Estimates for ideal, clean interfaces

Sr (10-11) [P63/mmc] on a PaAs2 (001) [P4/nmm] substrate / estimated r²SCAN+rVV10 / work of separation: 1.39 J/m²
Ho (10-10) [P63/mmc] on a NbSb2 (20-1) [C2/m] substrate / estimated r²SCAN+rVV10 / work of separation: 2.49 J/m²